ML estimates

When ZrTaSiBO8 in I-4m2 is calculated with ML-DFT (r2SCAN), the v_l is 8.39 km/s.

We ran ML-DFT (r2SCAN) on tetragonal Na₂HgO₂ in I4₁22 and found that its v_l is 3.62 km/s.